Estimates from a network trained on simulations (not first-principles results).

When crystalline Nb₃ZrN₄/a-ZrO₂ is calculated with ML-r²SCAN (remark: a learned potential made the glass), the unrelaxed work of separation is 2.32 J m⁻².
When melt-quenched amorphous GeSiTeSe (atomic ratio Ge:Si:Te:Se = 49:21:13:17) is calculated with an ML model of a learned potential, the mass per unit volume is 4.51 g/cm3.
When cubic ZnGa₂O₄(111)/hexagonal AlN(112̄0), lattice match 2 is calculated with ML-r2SCAN+rVV10 with HSE06 band edges, the valence band offset Ev(film) − Ev(substrate) is -1.18 eV.
We ran ML-r2SCAN+rVV10 on Al6Ni2SnCl24 (C2/c) and found that its hole mass is 15.3 m0.